Estimates, from a fitted model

Columns: ML-estimated thermal conductivity λ [W/(m K)]; ML-estimated temperature of fusion [kelvins]
FeBaS2: 1.71, 1600
AlCdPO5: 2.82, 1533
LiY0.42Lu0.58F4: 4.13, 1139
Br2Eu: 1.02, 1044
Ca0.07Sr0.93F2: 4.56, 1615
Cd0.8Ni0.2O: 5.1, 1587
IrY2B6: 16.0, 2505
KMo2O7Rb: 1.35, 884
MnV2S6: 5.4, 1160
GeNiO3: 9.7, 1886
Tb0.48TiB1.44: 35.3, 2382
Pd2Y2O5: 4.70, 1917
Ti4Lu2O11: 2.56, 2028
PtSe1.24S0.76: 11.5, 1238
CdSi0.95Sn0.05As2: 3.80, 1102
NaAlGe3O8: 2.73, 1460
Y0.2Ho1.8Ge2O7: 3.19, 1894
SnAg2SrSe4: 0.494, 1111
V2TiNaF15: 1.29, 503
NiHoAs: 5.4, 1775
Al3Ba4ErO10: 1.46, 2017
Co3S2: 5.3, 1340
Cu5CeCsZn4S15: 1.69, 1106
Na8SiSe6: 1.03, 1090